Surrogate-model predictions

rhombohedral LaAlO3 (R-3c), As_O-Sn_Al pair / ML-predicted HSE06 / binding energy (positive if they attract) (Fermi level at mid-gap): 0.52 eV
β-Ga2O3, complex of a Ba atom occupying a Ga site and Li substituting for Ga / ML-estimated HSE06 (remark: shallow levels aren't counted) / ε(0/-1) − E_V: 1.74 eV
wurtzite AlN, Ca in place of one Al atom paired with a Cl_i interstitial / surrogate HSE06 / binding energy (attraction positive) for Ca_Al(+1) + Cl_i(+1) → Ca_Al–Cl_i(+2): 0.38 eV
3C-SiC, Ag_C substitutional defect and Al substituting for Si side by side / ML-HSE06 / equilibrium binding energy at the valence band's top: 1.66 eV
HfZrO4 (Pc), single Li atom replacing Zr and substitutional Y on the Hf site side by side, an ordered alloy / ML-estimated HSE06 / binding energy for all-neutral constituents: 1.18 eV
wurtzite GaN (P63mc), first-neighbour pair formed by C occupying one N site and Na substituting for Ga / ML-predicted HSE06 (remark: shallow levels aren't counted) / ε(+3/+1) above the valence band maximum: 1.07 eV
tetragonal SrTiO3, Ag on the Ti sublattice directly beside substitutional Al on the Ti site / ML-estimated HSE06 / binding energy of the complex formed via Ag_Ti(0) + Al_Ti(-1) → Ag_Ti–Al_Ti(-1): 0.33 eV
CaF2 (Fm-3m), B on Ca's site next to F on Ca's site / surrogate HSE06 / binding energy when E_F lies at mid-gap: 1.37 eV
monoclinic ZrO2 (P21/c), first-neighbour pair formed by Mn substituting for Zr and Ba at a site normally held by Zr / estimated HSE06 / stabilization energy of the pair in Ba_Zr(-1) + Mn_Zr(0) → Ba_Zr–Mn_Zr(-1): 1.04 eV
bixbyite Y2O3, Be on Y's site next to Nb on Y's site / ML-predicted HSE06 / energy released by the reaction Be_Y(-1) + Nb_Y(+2) → Be_Y–Nb_Y(+1): 1.03 eV
hexagonal La2O3, O substituting for La directly beside C occupying one La site / ML-predicted HSE06 (remark: shallow levels aren't counted) / transition level for -6/-8 relative to the VBM: 4.79 eV
HfO2 (Pca21), interstitial Be next to interstitial O / ML-HSE06 / binding energy (positive if they attract) (Be_i(0) + O_i(-2) → Be_i–O_i(-2)): 0.48 eV